Values estimated by a neural network for real and hypothetical materials:

formula & method & remark & density (d) [g cm⁻³] \\
\hline
amorphous Ag-Se-Ga (44 at.% Se and 7 at.% Ga, balance Ag) & ML-r2SCAN+rVV10 & a learned potential made the glass & 6.94 \\
amorphous In-Ge (27 at.% Ge, balance In) & ML-r2SCAN+rVV10 & a learned potential made the glass & 6.46 \\
amorphous Te-Ge-Sb-S (33 at.% Ge, 10 at.% Sb and 8 at.% S, balance Te) & ML-r2SCAN+rVV10 & a learned potential made the glass & 5.35 \\
amorphous Si22.2Al8.7B8.7O39.8N20.5 & ML-r2SCAN+rVV10 & a learned potential made the glass & 2.55 \\